ML estimates for real and hypothetical materials (not simulated directly).

Calculations on NaAl3 (Pm-3m) with ML-r2SCAN yield a Young modulus of 89 GPa.
Calculations on BaLa2MnO5 (P4/mbm) with ML-r2SCAN yield a valence-band separation E_v1 − E_v2 of 0.001 eV.
Calculations on rhombohedral PdIrF6 (R-3) with ML-r2SCAN+U yield a longitudinal sound velocity of 3.15 km s⁻¹.
Calculations on Rb2GdBr5 (P4/mmm) with ML-r2SCAN+rVV10 yield an estimated energy gap including spin-orbit interaction of 3.00 eV.